Estimates, from a fitted model

ML-estimated forbidden gap [electron volts]
Sc2.8Ga0.2AlO6: 6.14
CaYSi4N7: 4.83
Al0.86Mn0.14N: 4.91
Rb4LaI7: 4.18
Sr2PtRhO6: 0.68
YZn2AuO5: 2.43
Hg0.08Pb0.92Br2 (Pnma, orthorhombic): 3.43
Cs2PbBr3F3: 2.64
Sn0.01TeFe0.99: 0.57
Sc0.55SbBr0.45: 0.64
CsSbTe2.1S0.9: 1.18
Cs4Tb3MoCl3O8: 3.38
SrAl2S4 (strontium thioaluminate): 4.96
CaGdCrO4: 3.36
Li2HfSe3: 1.99
Li2ZrTe0.85Ir0.15O6: 2.71
Zn0.37Hg0.63Se: 0.61
La3Ho3MnPS11: 1.90
Ce0.8Tm0.2O1.9: 3.14
LaEuS3: 1.51
NdZnAsS: 1.36
Sr2Nb0.92Ru0.08GaO6: 2.90
LiBi0.85Y0.15O2: 2.93
PtSn3O8: 2.63
LiP4EuO12: 3.69
NaBiSO: 1.46
Y1.88Gd0.12CdTiO6 (P21/c): 3.56
KTa3Se2O12: 3.98
Cd0.88Be0.12Te: 1.77
Pr4InLaO9 (P4_32_12, tetragonal): 4.42
Cs3As4.5P0.5O9: 3.71
K2CdSnS4 (I-4, tetragonal): 2.78